A fitted model's guesses for real and hypothetical materials (not simulated directly):

compound  symmetry  case  functional  surface energy γ [J/m^2]
trigonal Sc2Zn3Zr(01-11) slab  P-3m1  -  ML-r2SCAN  1.67
tetragonal AuCo2Zr3(102) slab  P4/mmm  -  ML-r2SCAN  1.83
triclinic F24Hg9Lu2Mo4(001) slab  P-1  -  ML-r²SCAN+D4  0.24
cubic IrOsV2(111) slab  Fm-3m  -  ML-r2SCAN  2.82
monoclinic Ag2Ra2Te3(001) slab  C2/m  -  ML-r2SCAN  0.34
orthorhombic GaHf3N(010) slab  Cmcm  -  ML-r2SCAN  2.25
MgGd3B4  Pm-3m  (100) surface  ML-r2SCAN  0.92
monoclinic KRbS2SeV(101) slab  C2/m  -  ML-r2SCAN  0.19
orthorhombic As2Ni9Ti(110) slab  Pma2  -  ML-r2SCAN  1.78
Rb2BO3  P63/mmc  (21-30) surface  ML-r2SCAN  0.26
tetragonal Cu2MoPd3(001) slab  P4/mmm  -  ML-r2SCAN  1.74
LaY2Pt2  P4/mbm  (211) surface  ML-r2SCAN  1.04